Machine-learning estimates for materials that may not exist.

## glassy As$_{54}$Te$_{46}$
ML-r2SCAN with HSE06's shift results
remark: a learned potential made the glass; this method failed a lab check
estimated Tauc-plot optical bandgap: 0.68 eV

## monoclinic GaSrSb$_2$ (P2$_1$/c)
ML-r2SCAN results
E$_f$: -0.64 eV/atom

## monoclinic LiGeNbO$_5$ (P2$_1$/c)
ML-r2SCAN results
remark: without LO-TO splitting
highest-frequency Γ mode without LO–TO splitting: 948 1/cm

## Ti (P6/mmm), dilute Al solute
ML-r2SCAN results
solution energy relative to the elemental solute: -0.91 eV

## amorphous SiO$_2$/HfO$_2$ stack with an oxide layer whose cations are 75% tungsten and 25% scandium
ML-r2SCAN results
remark: a learned potential made the glass; this method failed a lab check; the HfO2 is largely crystalline
gate threshold voltage shift: -0.156 V

## In0.375Ga0.625As/Al0.9375Ga0.0625As0.5Sb0.5 on GaAs(001)
ML-HSE06+SOC results
remark: this method failed a lab check
conduction band offset E$_c$(Al$_{0.9375}$Ga$_{0.0625}$As$_{0.5}$Sb$_{0.5}$) − E$_c$(In$_{0.375}$Ga$_{0.625}$As): 0.41 eV

## Ni3Pt4B2 (C2/m)
ML-r2SCAN results
K$_0$: 231 GPa

## monoclinic Ag$_2$Y$_2$SrBaS$_6$ (C2/m)
ML-r2SCANh results
ion-clamped dielectric constant: 5.42

## TiRh3Ga2 (P4/nmm)
ML-r2SCAN results
estimated E$_g$: 0.00 eV

## amorphous Ga42Se52Sb6
ML-r2SCAN+rVV10 results
remark: a learned potential made the glass
density: 4.97 g/cc

## Rh (110)/monolayer α-In$_2$Se$_3$ (octahedral In down) junction
ML-r2SCAN+rVV10 with HSE06 band edges results
remark: this method failed a lab check
φ$_{Bn}$: -0.23 eV

## (1 1 1) cubic Sn$_2$K$_4$TeS$_5$ surface (Fm$\bar{3}$m), from the bulk band edges
ML-r2SCAN+rVV10 results
ionization potential (IP): 4.65 eV